* amorphous AlZnBPOx (Al:Zn:B:P = 73:12:9:6): ML-r²SCAN+rVV10 (remark: a learned potential made the glass) Young's modulus 131 GPa
* Rh2Al5 (space group P63/mmc, hexagonal): ML-r2SCAN meta-GGA (remark: without LO-TO splitting) highest-frequency Γ mode without LO–TO splitting 440 cm⁻¹
* ScZnIn5 (space group P4/mmm, tetragonal): ML-r2SCAN meta-GGA rigidity modulus 13.1 GPa
* Ag4Sb3N (space group P-43m), neutral Sb vacancy, Sb-rich: ML-r²SCAN+rVV10 energy of formation 0.27 eV
* Cs2TlYI6 (space group P21/c): ML-r²SCAN+rVV10 bulk elastic modulus 14.3 GPa
* Ga0.1875In0.8125As/In0.3125Ga0.6875As0.5625Sb0.4375 interface on Ge(110): ML-HSE06 + SOC (remark: this method failed a lab check) conduction-band offset (In0.3125Ga0.6875As0.5625Sb0.4375 minus In0.8125Ga0.1875As) 0.32 eV
* TmIn2P7 (space group F-43m, cubic): ML-r²SCAN+rVV10 average linear thermal expansivity at T = 300 K 8.4 ppm/°C
* BaAl2Sb2O7 (space group R32), F on O's site, in the growth that favours it most: ML-r²SCAN with HSE06 band edges (remark: further charges may be stable) ΔH_f (E_F = E_VBM + E_g/2) 1.09 eV
* Bi0.5La0.5LuO3/YLu0.75Ga0.25O3 interface on LaScO3(001): an ML model of a dielectric-dependent hybrid + SOC (remark: this method failed a lab check) conduction-band offset (YGa0.25Lu0.75O3 minus La0.5Bi0.5LuO3) 1.41 eV
* amorphous TaZnGeOx (Ta:Zn:Ge = 46:45:9): ML-r2SCAN meta-GGA (remark: a learned potential made the glass) low-frequency dielectric constant 15.8
* FeAs (space group P4/nmm, tetragonal): ML-r²SCAN+rVV10 average linear thermal expansivity at T = 300 K 13.6 ppm/°C
* amorphous ZrSiGaOx (Zr:Si:Ga = 70:21:9): ML-r²SCAN+rVV10 (remark: a learned potential made the glass) density 4.79 g/cc